A fitted model's guesses for possibly hypothetical materials.

Q: What does ML-r²SCAN with hybrid band edges give for the amorphous Zr₀.₉Mg₀.₁O₁.₁₆N₀.₅/Si heterojunction (remark: a learned potential made the glass; this method failed a lab check)?
A: The conduction band offset E_c(Zr₀.₉Mg₀.₁O₁.₁₆N₀.₅) − E_c(Si) is 0.70 eV.

Q: What does ML-r²SCAN with hybrid band edges give for the amorphous ErLaO₃/Ge heterojunction (remark: a learned potential made the glass; this method failed a lab check; 4f levels left out)?
A: The conduction band offset E_c(ErLaO₃) − E_c(Ge) is 2.69 eV.

Task: estimate the ML-r²SCAN with hybrid band edges result for amorphous Lu0.6Ga0.4O1.09B0.27 on SiGe (remark: a learned potential made the glass; this method failed a lab check).
Answer: conduction band offset E_c(Lu₀.₆Ga₀.₄O₁.₀₉B₀.₂₇) − E_c(SiGe) 1.65 eV

Task: estimate the ML-r²SCAN with hybrid band edges result for the amorphous Si₀.₅La₀.₅O₁.₀₇N₀.₄₆/Si heterojunction (remark: a learned potential made the glass; this method failed a lab check).
Answer: conduction band offset E_c(Si₀.₅La₀.₅O₁.₀₇N₀.₄₆) − E_c(Si) 1.88 eV

Q: What does ML-r²SCAN with hybrid band edges give for the amorphous Ge₀.₆Sc₀.₄O₁.₁N₀.₄₇/GaN heterojunction (remark: a learned potential made the glass; this method failed a lab check)?
A: The conduction band offset E_c(Ge₀.₆Sc₀.₄O₁.₁N₀.₄₇) − E_c(GaN) is 1.15 eV.

Q: What does ML-r²SCAN with hybrid band edges give for amorphous AlN on Ga2AsSb (remark: a learned potential made the glass; this method failed a lab check)?
A: The conduction band offset E_c(AlN) − E_c(Ga₂AsSb) is 1.56 eV.

Q: What does ML-r²SCAN with hybrid band edges give for the amorphous Si₀.₇Tm₀.₃O₁.₅₉N₀.₁₈/4H-SiC heterojunction (remark: a learned potential made the glass; this method failed a lab check; 4f levels left out)?
A: The conduction band offset E_c(Si₀.₇Tm₀.₃O₁.₅₉N₀.₁₈) − E_c(4H-SiC) is 2.01 eV.

Task: estimate the ML-r²SCAN with hybrid band edges result for amorphous Ti0.8Ho0.2O1.63N0.18 on GaN (remark: a learned potential made the glass; this method failed a lab check; 4f levels left out).
Answer: conduction band offset E_c(Ti₀.₈Ho₀.₂O₁.₆₃N₀.₁₈) − E_c(GaN) 0.53 eV

Q: What does ML-r²SCAN with hybrid band edges give for the amorphous N₀.₉B₀.₁O₁.₅/GaN heterojunction (remark: a learned potential made the glass; this method failed a lab check)?
A: The conduction band offset E_c(N₀.₉B₀.₁O₁.₅) − E_c(GaN) is 2.65 eV.

Task: estimate the ML-r²SCAN with hybrid band edges result for the amorphous Ge₀.₇Sr₀.₃O₁.₇/1L-MoSe₂ heterojunction (remark: a learned potential made the glass; this method failed a lab check).
Answer: conduction band offset E_c(Ge₀.₇Sr₀.₃O₁.₇) − E_c(MoSe₂) 1.07 eV

Q: What does ML-r²SCAN with hybrid band edges give for the amorphous Zr₀.₈La₀.₂O₁.₆₃N₀.₁₈/InGaSb₂ heterojunction (remark: a learned potential made the glass; this method failed a lab check)?
A: The conduction band offset E_c(Zr₀.₈La₀.₂O₁.₆₃N₀.₁₈) − E_c(InGaSb₂) is 2.35 eV.

Q: What does ML-r²SCAN with hybrid band edges give for the amorphous Ga₂Si₂O₇/GaN heterojunction (remark: a learned potential made the glass; this method failed a lab check)?
A: The conduction band offset E_c(Ga₂Si₂O₇) − E_c(GaN) is 2.03 eV.

Task: estimate the ML-r²SCAN with hybrid band edges result for amorphous Si0.6Hf0.4O2 on Ge (remark: a learned potential made the glass; this method failed a lab check).
Answer: conduction band offset E_c(Si₀.₆Hf₀.₄O₂) − E_c(Ge) 3.72 eV

Task: estimate the ML-r²SCAN with hybrid band edges result for the amorphous Si₀.₄Ge₀.₆O₂/Si heterojunction (remark: a learned potential made the glass; this method failed a lab check).
Answer: conduction band offset E_c(Ge₀.₆Si₀.₄O₂) − E_c(Si) 1.52 eV

Q: What does ML-r²SCAN with hybrid band edges give for the amorphous Sm₀.₈Ho₀.₂O₁.₀₉N₀.₂₇/1L-WSe₂ heterojunction (remark: a learned potential made the glass; this method failed a lab check; 4f levels left out)?
A: The conduction band offset E_c(Sm₀.₈Ho₀.₂O₁.₀₉N₀.₂₇) − E_c(WSe₂) is 2.25 eV.

Q: What does ML-r²SCAN with hybrid band edges give for amorphous Hf0.7Nb0.3O2.15 on monolayer MoS2 (remark: a learned potential made the glass; this method failed a lab check)?
A: The conduction band offset E_c(Hf₀.₇Nb₀.₃O₂.₁₅) − E_c(MoS₂) is 1.34 eV.

Task: estimate the ML-r²SCAN with hybrid band edges result for the amorphous Al₀.₈Sm₀.₂O₁.₅/1L-WSe₂ heterojunction (remark: a learned potential made the glass; this method failed a lab check; 4f levels left out).
Answer: conduction band offset E_c(Al₀.₈Sm₀.₂O₁.₅) − E_c(WSe₂) 1.75 eV

Task: estimate the ML-r²SCAN with hybrid band edges result for the amorphous Ti₀.₉Al₀.₁O₁.₉₅/3C-SiC heterojunction (remark: a learned potential made the glass; this method failed a lab check).
Answer: conduction band offset E_c(Ti₀.₉Al₀.₁O₁.₉₅) − E_c(3C-SiC) 0.78 eV

Task: estimate the ML-r²SCAN with hybrid band edges result for the amorphous Ta₀.₆Er₀.₄S₂.₁/SiGe heterojunction (remark: a learned potential made the glass; this method failed a lab check; 4f levels left out).
Answer: conduction band offset E_c(Ta₀.₆Er₀.₄S₂.₁) − E_c(SiGe) 1.02 eV

Task: estimate the ML-r²SCAN with hybrid band edges result for the amorphous TiPO₄/GaN heterojunction (remark: a learned potential made the glass; this method failed a lab check).
Answer: conduction band offset E_c(TiPO₄) − E_c(GaN) 1.67 eV

Task: estimate the ML-r²SCAN with hybrid band edges result for the amorphous Ti₀.₇Y₀.₃O₁.₈₅/4H-SiC heterojunction (remark: a learned potential made the glass; this method failed a lab check).
Answer: conduction band offset E_c(Ti₀.₇Y₀.₃O₁.₈₅) − E_c(4H-SiC) -0.37 eV

Q: What does ML-r²SCAN with hybrid band edges give for amorphous Zn0.6Tb0.4O1.2 on GaN (remark: a learned potential made the glass; this method failed a lab check; 4f levels left out)?
A: The conduction band offset E_c(Zn₀.₆Tb₀.₄O₁.₂) − E_c(GaN) is 0.13 eV.

Q: What does ML-r²SCAN with hybrid band edges give for amorphous Fe0.5P0.5O1.45N0.36 on GaN (remark: a learned potential made the glass; this method failed a lab check)?
A: The conduction band offset E_c(Fe₀.₅P₀.₅O₁.₄₅N₀.₃₆) − E_c(GaN) is 2.83 eV.

Task: estimate the ML-r²SCAN with hybrid band edges result for the amorphous Ta₀.₉Hf₀.₁O₂.₄₅/Ge heterojunction (remark: a learned potential made the glass; this method failed a lab check).
Answer: conduction band offset E_c(Ta₀.₉Hf₀.₁O₂.₄₅) − E_c(Ge) 1.67 eV

Task: estimate the ML-r²SCAN with hybrid band edges result for the amorphous Sc₂Ti₂O₇/1L-WSe₂ heterojunction (remark: a learned potential made the glass; this method failed a lab check).
Answer: conduction band offset E_c(Sc₂Ti₂O₇) − E_c(WSe₂) 0.50 eV

Q: What does ML-r²SCAN with hybrid band edges give for the amorphous Al₀.₆Sn₀.₄O₁.₂₄As₀.₃₁/GaN heterojunction (remark: a learned potential made the glass; this method failed a lab check)?
A: The conduction band offset E_c(Al₀.₆Sn₀.₄O₁.₂₄As₀.₃₁) − E_c(GaN) is 0.71 eV.

Q: What does ML-r²SCAN with hybrid band edges give for the amorphous B₂O₃/InGaAs₂ heterojunction (remark: a learned potential made the glass; this method failed a lab check)?
A: The conduction band offset E_c(B₂O₃) − E_c(InGaAs₂) is 5.10 eV.

Q: What does ML-r²SCAN with hybrid band edges give for the amorphous NdN₀.₃₉O₀.₉₁/4H-SiC heterojunction (remark: a learned potential made the glass; this method failed a lab check; 4f levels left out)?
A: The conduction band offset E_c(Nd₁O₀.₉₁N₀.₃₉) − E_c(4H-SiC) is -0.58 eV.

Task: estimate the ML-r²SCAN with hybrid band edges result for amorphous Zn0.6La0.4O1.2 on InGaAs2 (remark: a learned potential made the glass; this method failed a lab check).
Answer: conduction band offset E_c(Zn₀.₆La₀.₄O₁.₂) − E_c(InGaAs₂) 1.56 eV

Task: estimate the ML-r²SCAN with hybrid band edges result for the amorphous Si₂Y₂O₇/Ge heterojunction (remark: a learned potential made the glass; this method failed a lab check).
Answer: conduction band offset E_c(Si₂Y₂O₇) − E_c(Ge) 3.40 eV

Q: What does ML-r²SCAN with hybrid band edges, after melting in r²SCAN give for the amorphous Al₀.₆Hf₀.₄O₁.₇/Si heterojunction (remark: this method failed a lab check)?
A: The conduction band offset E_c(Al₀.₆Hf₀.₄O₁.₇) − E_c(Si) is 1.59 eV.

Task: estimate the ML-r²SCAN with hybrid band edges result for the amorphous N₀.₈Hf₀.₂O₂.₄/GaN heterojunction (remark: a learned potential made the glass; this method failed a lab check).
Answer: conduction band offset E_c(N₀.₈Hf₀.₂O₂.₄) − E_c(GaN) 2.44 eV